However they are worded, all statements below give machine-learned estimates of the named method's results, not calculations or measurements. Some random noise has been added.

For one Sn atom in place of a host Ge atom at the boundary between Ge(001) and a film of Hf2Ni (remark: an idealized interface), the energy of segregation (dopant at the optimal interface site minus dopant in the semiconductor) at the estimated r2SCAN level of theory is about -0.6 eV.
We report the estimated r2SCAN interfacial dopant segregation energy for interstitial Au at the interface of Pt2Ge (Fe2P type) on Si(001) (remark: an idealized interface) as -2.73 eV.
For interstitial vanadium sitting between the W film and the Si(110) surface (remark: an idealized interface), the estimated r2SCAN dopant segregation energy (positive if the dopant prefers the semiconductor interior to every interface site) is -1.8 eV.
As for one Fe atom in an interstitial position at the NbNi3 (relaxed from COD 1522733)/Si(111) interface (remark: an idealized interface), the dopant segregation energy with estimated r2SCAN comes out at -1.8 eV.
